Estimated by a model fitted to DFT

| compound | space group | case | functional | remark | result |
|---|---|---|---|---|---|
| bulk 2H-MoS2 | - | Mg at a site normally held by Mo as a nearest neighbour of the Nb-on-Mo substitution | surrogate HSE06 | - | energy gain upon Mg_Mo(-1) + Nb_Mo(-1) → Mg_Mo–Nb_Mo(-2) -0.28 eV |
| ZrO2 | P21/c | Zn interstitial, q = 0, monoclinic | ML-estimated HSE06 | - | migration enthalpy 2.17 eV |
| Hf0.5Zr0.5O2 in hafnia's polar orthorhombic form, with Hf and Zr in alternate (001) planes | - | one Ge atom in place of a host Hf atom directly beside the Sc_Hf substitutional defect | ML-estimated HSE06 | - | binding energy associated with Ge_Hf(-2) + Sc_Hf(-1) → Ge_Hf–Sc_Hf(-3) -0.14 eV |
| 3C-SiC | - | extra N atom between lattice sites and Zn on the C sublattice side by side | estimated HSE06 | shallow levels aren't counted | transition level below conduction band (+3/+2) 2.13 eV |
| ZrSiO4 | I41/amd | Mn on the Si sublattice paired with Sc at a site normally held by Si at nearest-neighbour distance | ML-predicted HSE06 | shallow levels aren't counted | distance of the +2/+1 level below the conduction band 5.96 eV |
| wurtzite GaN | - | tellurium on the nitrogen site next to a lithium interstitial | ML-estimated HSE06 | - | binding energy when E_F lies at the conduction band's bottom -0.18 eV |
| SiGe, ordered as zinc blende (the real alloy is random) | - | interstitially diffusing S in the -2 charge state | estimated HSE06 | - | migration barrier 1.27 eV |
| rock-salt MgO | - | nearest-neighbor pair of an extra, interstitial C atom and Li in place of one Mg atom | ML-predicted HSE06 | - | binding energy (positive if they attract) (Li_Mg(-1) + C_i(+4) → Li_Mg–C_i(+3)) 3.05 eV |